Estimates for ideal, clean interfaces

1. MnPd(001)/Ag(111): ML-r²SCAN+rVV10 interface separation energy 2.46 J m⁻²
2. VB(001)/Co₂B(101): ML-r²SCAN+rVV10 interface separation energy 5.66 J m⁻²
3. CuAu(001)/Mg₃Sb₂(10-11): ML-r²SCAN+rVV10 (remark: this method failed a lab check: work of separation) interface separation energy 1.95 J m⁻²
4. Rh(110)/Sn(100): ML-r²SCAN+rVV10 interface separation energy 3.72 J m⁻²
5. VP(10-10)/FePt(100): ML-r²SCAN+rVV10 interface separation energy 3.43 J m⁻²
6. TbMg(110)/YAg(100): ML-r²SCAN+rVV10 interface separation energy 2.04 J m⁻²
7. P63/mmc Tm(10-10) on Pnnm CaCl2(100): ML-r²SCAN+rVV10 (remark: this method failed a lab check: work of separation) interface separation energy 0.69 J m⁻²
8. IrO₂(101)/TaB₂(0001): ML-r²SCAN+rVV10 interface separation energy 5.62 J m⁻²
9. P63/mmc NiAs(10-10) on I4/m Ti5Se4(110): ML-r²SCAN+rVV10 interface separation energy 0.9 J m⁻²
10. Fm-3m Au(100) on Pmmn Cu3Al(021): ML-r²SCAN+rVV10 interface separation energy 2.77 J m⁻²
11. YMg(100)/GdSb(100): ML-r²SCAN+rVV10 interface separation energy 2.42 J m⁻²
12. ZrRu(110)/LaRh₂(110): ML-r²SCAN+rVV10 interface separation energy 3.44 J m⁻²